Within ML-DD-r2SCANH with spin-orbit coupling, LiLu₂Al₂As₃Se₂ (I4̄m2) is found to have a predicted VBM–CBM gap of 1.28 eV.
the junction between InAs₀.₇₅P₀.₂₅ and GaAs₀.₁₂₅Sb₀.₈₇₅, (001) orientation, at the in-plane lattice constant of InAs was studied in ML-HSE06 with spin–orbit coupling (remark: this method failed a lab check), where its hole barrier from InAs₀.₇₅P₀.₂₅ into GaAs₀.₁₂₅Sb₀.₈₇₅ equals -0.61 eV.